Machine-learning estimates for real and hypothetical materials (not simulated directly).

Compound	Space group	Theory	Plasma frequency [eV]
IrCu₂Ti₃	P2/m, #10	ML-r²SCAN	3.0
Ce9Hf4Al2	Cm	ML-r²SCAN	1.5
Au₂Pd₅Cu₆La₂	Cm, #8	ML-r²SCAN	3.5
Au₆SrGe	R-3m, #166	ML-r²SCAN	4.7
In₃Ag	Pmm2, #25	ML-r²SCAN	8.2
Ag₂BaP₄	I4/mmm, #139	ML-r²SCAN	2.3
ordered Hf₀.₅Zr₀.₅B₂Pd₃	Cmce, #64	ML-r²SCAN	3.4
Bi₂AuY	P4/nmm, #129	ML-r2SCAN+rVV10	4.9
GaCoAl₂	Fmmm, #69	ML-r²SCAN	3.0
Mg₆AgCa₁₂	Im-3, #204	ML-r²SCAN	2.7
InPd₃Sr₃	C2/m, #12	ML-r²SCAN	2.9
Sn₅Pt₃	I4/m, #87	ML-r²SCAN	4.0